{"compound": "tetragonal ThIr2Si2", "space_group": "No. 139", "method": "ML-r2SCAN", "bulk resistivity at room temperature [μΩ cm]": 22}
{"compound": "amorphous SiO2/HfO2 with an oxide layer of Nd, at 3.6×10¹⁴ cations/cm²", "method": "ML-r2SCAN", "remark": "a learned potential made the glass; this method failed a lab check; the HfO2 is largely crystalline", "Vt shift [V]": -0.57}
{"compound": "CuPd(110) in contact with baddeleyite-structured HfO2(001)", "method": "ML-r2SCAN+rVV10", "remark": "this method failed a lab check", "ideal work of separation (W_sep) [J/m^2]": 1.4}
{"compound": "Pm-3m TmTl(111) on Pm-3m Na3OCl(100)", "method": "ML-r2SCAN+rVV10 with HSE06 band edges", "remark": "this method failed a lab check; 4f levels left out", "Ec − EF at the interface [eV]": 0.0}
{"compound": "hexagonal Ba2Ca15Al9N4", "space_group": "No. 193", "system": "neutral vacant Ca site, Ca-rich conditions", "method": "ML-r2SCAN", "E_form [eV]": 1.5}
{"compound": "monoclinic Cs6In21S34Cl", "space_group": "No. 4", "method": "ML-r2SCAN+rVV10", "average electron effective mass [m0]": 0.3}
{"compound": "orthorhombic Cu3PSe3S", "space_group": "No. 31", "method": "ML-r2SCAN", "electronic dielectric permittivity εel (r2SCAN meta-GGA)": 11}
{"compound": "tetragonal KAsS3", "space_group": "No. 136", "method": "ML-r2SCAN+rVV10", "bulk modulus B0 [GPa]": 15}
{"compound": "amorphous SiO2/HfO2 interface modified by an oxide layer of 75 at.% Mo and 25 at.% Ga on a cation basis", "method": "ML-r2SCAN", "remark": "a learned potential made the glass; this method failed a lab check; the HfO2 is largely crystalline", "Vt shift [V]": -0.11}
{"compound": "monolayer MoS2 on Ru(11-20)", "method": "ML-r2SCAN+rVV10 with HSE06 band edges", "remark": "this method failed a lab check", "Ec − EF at the interface [eV]": 0.9}
{"compound": "Al3GaN4", "space_group": "Ibam", "system": "(130) surface, from the bulk band edges", "method": "ML-HSE06", "ionization energy [eV]": 6.2}
{"compound": "monoclinic RhTi2Ni3PdAs4", "space_group": "No. 6", "method": "ML-HSE06", "predicted band-gap energy [eV]": 0.0}
{"compound": "ScAl3Si2", "space_group": "Pbcn", "system": "Al and Si on each other's sites, charge: 0", "method": "ML-r2SCAN", "energy required to interchange two atoms on nearby lattice sites [eV]": 0.5}
{"compound": "Ia-3 Lu2O3(110) on P-4m2 Si3Ge(112) [diamond structure (110)]", "method": "ML-r2SCAN+rVV10", "remark": "this method failed a lab check", "separation work [J/m^2]": 1.7}
{"compound": "HfSe2(0001) grown on SrMg2As2(0001)", "method": "ML-r2SCAN+rVV10 with HSE06 band edges", "ΔEv (HfSe2 relative to SrMg2As2) [eV]": -0.7}
{"compound": "cubic Zn2Zr3O8", "space_group": "No. 212", "system": "neutral vacant Zn site, Zn-rich conditions", "method": "ML-r2SCAN", "E_form [eV]": 7.0}
{"compound": "crystalline Au3LaC4 gate electrode on a-Al2O3, with 4.5 O/nm² at the interface", "method": "ML-r2SCAN", "remark": "a learned potential made the glass; this method failed a lab check", "Φm,eff [eV]": 4.5}
{"compound": "tetragonal RbNa2NiO2", "space_group": "No. 139", "method": "ML-r2SCAN", "ion-clamped dielectric constant": 3.6}
{"compound": "orthorhombic Ta3Mn8VNiRu3", "space_group": "No. 59", "method": "ML-r2SCAN", "shear modulus [GPa]": 89}
{"compound": "Zr4AlC3", "space_group": "P63/mmc", "system": "neutral Al vacancy, Al-rich", "method": "ML-r2SCAN", "E_form [eV]": 2.4}
{"compound": "tetragonal Li7AgO8F8", "space_group": "No. 141", "method": "ML-r2SCAN+rVV10", "predicted band-gap energy [eV]": 0.6}
{"compound": "orthorhombic Sc2Mn3Ga5", "space_group": "No. 36", "method": "ML-PBEsol", "bulk resistivity at room temperature [μΩ cm]": 121}
{"compound": "amorphous Zr62Nb21Co17 oxide", "method": "ML-r2SCAN", "remark": "a learned potential made the glass", "ε(0)": 23}
{"compound": "trigonal Ni31As12", "space_group": "No. 150", "method": "ML-r2SCAN", "predicted band-gap energy [eV]": 0.0}
{"compound": "tetragonal PrZnAl4Si2", "space_group": "No. 123", "system": "(102) slab", "method": "ML-r2SCAN", "electron work function [eV]": 4.1}
{"compound": "trigonal MgGa2Hf2Se8", "space_group": "No. 164", "method": "ML-r2SCAN and r2SCAN+rVV10", "ion-clamped dielectric constant": 7.8}
{"compound": "Fm-3m LuN(100) on P4mm BaTiO3(100)", "method": "ML-r2SCAN+rVV10 with HSE06 band edges", "ΔEv (LuN relative to BaTiO3) [eV]": 2.1}
{"compound": "trigonal AgReSbO6", "space_group": "No. 163", "system": "(10-12) slab", "method": "ML-r2SCAN", "surface energy σ [J/m^2]": 0.4}
{"compound": "tetragonal NiSn4", "space_group": "No. 123", "system": "(110) slab", "method": "ML-BEEF-vdW, on RPBE's structures", "E_ads of CO (BEEF-vdW) [eV]": -0.8}
{"compound": "Cs2Ba5Ta2SiB4O20", "space_group": "P1", "method": "ML-r2SCAN+U", "hole eff. mass [m0]": 13}
{"compound": "PtGeSe(010) grown on cubic CdS(100), fit 2", "method": "ML-r2SCAN+rVV10 with HSE06 band edges", "ΔEv (PtGeSe relative to CdS) [eV]": 0.8}
{"compound": "orthorhombic Ti4MnGa", "space_group": "No. 65", "system": "(010) slab", "method": "ML-r2SCAN", "electron work function [eV]": 4.3}